Estimated by a model fitted to DFT

Compound & Case & Method & Remark & Result \\
\hline
rutile GeO2 & nearest-neighbor pair of carbon replacing an oxygen atom and boron on the germanium site & ML-HSE06 & shallow levels aren't counted & ε(-1/-2) measured down from the conduction band edge 0.62 eV \\
wurtzite ZnO & B-on-Zn substitution and an extra Zn atom between lattice sites on neighbouring sites & ML-predicted HSE06 & shallow levels aren't counted & depth of the +3/+1 level below the CBM 0.52 eV \\
diamond cubic Si & Al occupying one Si site as a nearest neighbour of the Zn_Si substitutional defect & surrogate HSE06 & shallow levels aren't counted & charge transition level (0/-1) below the conduction band minimum 0.86 eV \\
θ-Al2O3 & Na at a site normally held by Al immediately neighbouring interstitial O & surrogate HSE06 & shallow levels aren't counted & E_C − ε(-2/-4) 2.21 eV \\